Fr2KCo(CN)6 (P21/c, monoclinic)
functional: ML-r²SCAN
total (electronic + ionic) dielectric constant: 5.43

HfZrSi2Bi6O17 (C2221, orthorhombic)
functional: ML-r²SCAN and HSE06
total (electronic + ionic) dielectric constant: 46.3

Tl2TiCl4F2 (C2/m, monoclinic)
functional: ML-r²SCAN and r²SCAN+rVV10
total (electronic + ionic) dielectric constant: 21.0

C6H12MnO14As2 (P-1, triclinic)
functional: ML-r²SCAN+U+rVV10 and HSE06
total (electronic + ionic) dielectric constant: 5.00

Er2W2O7 (Fd-3m)
functional: ML-r²SCAN+U and HSE06
total (electronic + ionic) dielectric constant: 25.0

olivine-type beryllium aluminate
functional: ML-r²SCAN
total (electronic + ionic) dielectric constant: 8.8

Ca4Mg3BeO8 (P4/nmm, tetragonal)
functional: ML-r²SCANh
total (electronic + ionic) dielectric constant: 17.9

RbAmO2(CO3) (P63/mmc)
functional: ML-r²SCAN
total (electronic + ionic) dielectric constant: 7.3